Surrogate-model predictions

film of P-3m1 Ta₂C(0001) on P-43m Cu₃VSe₄(110) by ML-r2SCAN+rVV10 (remark: this method failed a lab check: work of separation) → work of separation 2 J/m²
RuAl(110) on LiGaO2(100) (β-NaFeO2 structure) by ML-r2SCAN+rVV10 (remark: this method failed a lab check: a work of adhesion's change between two substrates) → work of separation 1.9 J/m²
film of Cmcm BaPdS₂(110) on Fm-3m SrF₂(110) by ML-r2SCAN+rVV10 → work of separation 0.6 J/m²
film of P-3m1 PdTe₂(0001) on R-3m Ge₄As₂Te₇(0001) by ML-r2SCAN+rVV10 (remark: this method failed a lab check: work of separation) → work of separation 0.5 J/m²
Fm-3m LiF(100) on P4mm PbTiO3(100) by ML-r2SCAN+rVV10 → work of separation 1.3 J/m²
Im-3m Na(111) on Fd-3m LaNi2(111) by ML-r2SCAN+rVV10 → work of separation 0.9 J/m²
film of Pm-3m MgAg(100) on Fm-3m Li₃Sb(111) by ML-r2SCAN+rVV10 (remark: this method failed a lab check: work of separation) → work of separation 1 J/m²
Im-3m Ta(110) on Ccce AuSn4(001) by ML-r2SCAN+rVV10 → work of separation 2.9 J/m²
Sr(001)/tugarinovite-type MoO₂(−101) interface by ML-r2SCAN+rVV10 (remark: this method has passed no lab check, and failed one on pairs that react) → work of separation 2.2 J/m²
Al₃Sc(111)/Ti-terminated orthorhombic perovskite-type CaTiO₃(010) interface by ML-r2SCAN+rVV10 (remark: this method failed a lab check: a work of adhesion's change between two substrates) → work of separation 1.6 J/m²
film of Pm-3m AuZn(110) on P6₃/mmc Mg(10-10) by ML-r2SCAN+rVV10 → work of separation 2.1 J/m²
Ce(111)/SiO₂(001) (α-cristobalite type) interface by ML-r2SCAN+rVV10 (remark: this method failed a lab check: a work of adhesion's change between two substrates) → work of separation 2.8 J/m²